Estimates, from a fitted model

ML-estimated total thermal conductivity [W/(m K)]:
Ca2GdI7 | 0.70
Pb$_{2}$CsBr$_{3}$Cl$_{2}$ | 0.323
CuCrS$_{4}$ [C2/m] | 2.59
FeAgI$_{4}$ | 0.65
MnAgSe3 [R-3] | 0.75
Cr$_{2}$SrS$_{4}$ | 2.41
MgSrGeS$_{4}$ | 1.43
NaK$_{2}$As$_{7}$ | 0.91